Q: What does ML-r²SCAN+rVV10 give for Re(0001) on B-ended ScB2(0001) (aluminium diboride structure) (remark: this method failed a lab check)?
A: The interface separation energy is 6.01 J/m².

Task: estimate the ML-r²SCAN+rVV10 result for the rhodium(111)/TaN-terminated ditantalum nitride (−12−11) interface (remark: this method failed a lab check).
Answer: interface separation energy 5.09 J/m²

Task: estimate the ML-r²SCAN+rVV10 result for the lanthanum(001)/tantalum(V) nitride (110) interface (remark: this method failed a lab check).
Answer: interface separation energy 2.40 J/m²

Task: estimate the ML-r²SCAN+rVV10 result for the titanium(0001)/osmium dioxide (110) interface (remark: this method failed a lab check).
Answer: interface separation energy 5.94 J/m²

Q: What does ML-r²SCAN+rVV10 give for the scandium trialuminide (111)/B-terminated dimolybdenum boride (001) interface (remark: this method failed a lab check)?
A: The interface separation energy is 3.34 J/m².

Task: estimate the ML-r²SCAN+rVV10 result for the nickel(111)/tantalum monoboride (111) interface (remark: this method failed a lab check).
Answer: interface separation energy 4.83 J/m²

Task: estimate the ML-r²SCAN+rVV10 result for the titanium nitride (001)/nickel disilicide (111) interface (remark: this method failed a lab check).
Answer: interface separation energy 1.54 J/m²

Task: estimate the ML-r²SCAN+rVV10 result for the palladium(001)/ditungsten carbide (111) interface (remark: this method failed a lab check).
Answer: interface separation energy 4.18 J/m²

Q: What does ML-r²SCAN+rVV10 give for the osmium(0001)/Si-terminated titanium silicon carbide (0001) interface (remark: this method failed a lab check)?
A: The interface separation energy is 4.66 J/m².

Q: What does ML-r²SCAN+rVV10 give for the yttrium(0001)/Ga-terminated Ti2GaC(0001) interface (remark: this method failed a lab check)?
A: The interface separation energy is 3.06 J/m².

Q: What does ML-r²SCAN+rVV10 give for the ruthenium(0001)/palladium silicide (11−21) interface (remark: this method failed a lab check)?
A: The interface separation energy is 4.03 J/m².

Task: estimate the ML-r²SCAN+rVV10 result for Re(0001) on Ta2C(01−11) (anti-CdI2 structure) (remark: this method failed a lab check).
Answer: interface separation energy 4.70 J/m²

Q: What does ML-r²SCAN+rVV10 give for Co(0001) on C(001) (diamond structure) (remark: this method failed a lab check)?
A: The interface separation energy is 3.77 J/m².

Q: What does ML-r²SCAN+rVV10 give for the molybdenum(110)/diamond-type carbon(111) interface (remark: this method failed a lab check)?
A: The interface separation energy is 2.91 J/m².

Q: What does ML-r²SCAN+rVV10 give for Cr(110) on IrO2(101) (rutile structure) (remark: this method failed a lab check)?
A: The interface separation energy is 4.45 J/m².

Task: estimate the ML-r²SCAN+rVV10 result for the indium(101)/Pd-terminated PdCoO2(0001) interface (remark: this method failed a lab check).
Answer: interface separation energy 3.70 J/m²